Co3InSb8 in I-4, tetragonal | ML-r2SCAN meta-GGA | plasma frequency: 1.80 eV
Y2Ga9Ni8Pt5Rh4 in Pmm2, orthorhombic | ML-r2SCAN meta-GGA | plasma frequency: 2.90 eV
TaW3C4 in P-6m2, hexagonal | ML-r2SCAN meta-GGA | plasma frequency: 4.10 eV
Nb2MnAl3 in P63/mmc, hexagonal | ML-r2SCAN meta-GGA | plasma frequency: 2.05 eV
Ti5Cu4Rh in P4/mmm, tetragonal | ML-r2SCAN meta-GGA | plasma frequency: 3.60 eV
In2Si3RuAu3 in R32, rhombohedral | ML-r2SCAN meta-GGA | plasma frequency: 4.06 eV
NiN5Zn4 in P4/mmm, tetragonal | ML-r2SCAN meta-GGA | plasma frequency: 3.45 eV
Cu12Ni2Ge2IrRh in P-6m2, hexagonal | ML-r2SCAN meta-GGA | plasma frequency: 4.44 eV
NaLa2RhO6 in P21/c | ML-r2SCAN meta-GGA | plasma frequency: 0.53 eV
MgPtS in Pnma, orthorhombic | ML-r2SCAN meta-GGA | plasma frequency: 1.27 eV
Bi16Te3 in P4/mbm, tetragonal | ML-r2SCAN+rVV10 | plasma frequency: 2.21 eV
Sr2AgZn3 in P-3m1, trigonal | ML-r2SCAN meta-GGA | plasma frequency: 4.20 eV
Ti5V2Nb in Fmm2, orthorhombic | ML-r2SCAN meta-GGA | plasma frequency: 2.84 eV
La4Rh3Si in Pmm2, orthorhombic | ML-r2SCAN meta-GGA | plasma frequency: 2.90 eV
HfZr2Sc2InGa6 in P2/m, monoclinic | ML-r2SCAN meta-GGA | plasma frequency: 3.74 eV
Ta3Zn2 in P4/mbm, tetragonal | ML-r2SCAN meta-GGA | plasma frequency: 3.87 eV
Sc4Al2TePd14 in C2/m, monoclinic | ML-r2SCAN meta-GGA | plasma frequency: 3.11 eV
Sc6Mg5Ga in Cmmm, orthorhombic | ML-r2SCAN meta-GGA | plasma frequency: 2.92 eV
MoCr3 in Cmcm | ML-r2SCAN meta-GGA | plasma frequency: 3.58 eV
NbWMo2B4 in Amm2, orthorhombic | ML-r2SCAN meta-GGA | plasma frequency: 5.72 eV
Ba2MgZr6TaO15 in P21/c, monoclinic | ML-r2SCAN meta-GGA | plasma frequency: 1.34 eV
Sn2Ta5O9 in P-62m | ML-r2SCAN, from the Fermi surface | average plasma frequency: 2.87 eV
MgTaNi2 in P4/mmm, tetragonal | ML-r2SCAN meta-GGA | plasma frequency: 5.31 eV
BaRhHg in C2/m | ML-r2SCAN meta-GGA | ħω_p (r²SCAN): 2.58 eV
In3Se2Te2 in R-3m, rhombohedral | ML-r2SCAN+rVV10, from the Fermi surface | average plasma frequency: 3.29 eV
RhPt4Zn2Ga in P4/mmm, tetragonal | ML-r2SCAN meta-GGA | plasma frequency: 4.74 eV
Ca13Ir2 in P-1 | ML-r2SCAN meta-GGA | plasma frequency: 2.36 eV
Sc4Ti4C3N3 in C2/m, monoclinic | ML-r2SCAN meta-GGA | plasma frequency: 2.73 eV
Pd12Rh5Pb3W in I4/mmm | ML-r2SCAN meta-GGA | plasma frequency: 3.21 eV
Y10NiGe8Ir in P4/mmm, tetragonal | ML-r2SCAN meta-GGA | plasma frequency: 2.63 eV
Ca2FePtO6 in C2/m, monoclinic | ML-r2SCAN+U | plasma frequency: 1.49 eV
TiCr2B4 in Immm, orthorhombic | ML-r2SCAN meta-GGA | plasma frequency: 2.61 eV